Estimates from a network trained on simulations for real and hypothetical materials (not simulated directly)

Task: estimate the ML-DFT-r2SCAN result for copper vanadium selenide (Cu$_3$VSe$_4$) in Pmn2$_1$.
Answer: r2SCAN-calculated ε$_{inf}$ 14

Task: estimate the ML-DFT-HSE06 result for BaCuSe$_2$O$_8$ in P$\bar{1}$.
Answer: clamped-ion dielectric permittivity ε(∞) 3.0

Q: What does ML-HSEsol give for mercury selenide (HgSe) in P3$_1$21?
A: The clamped-ion dielectric permittivity ε(∞) is 9.

Q: What does ML-DFT-r2SCAN give for K2MgBr4 in Pbam?
A: The r2SCAN-calculated ε$_{inf}$ is 2.8.